1. AsBiSe3 (P21/c): ML-GW (G₀W₀@r²SCAN) predicted band gap with spin-orbit coupling 1.30 eV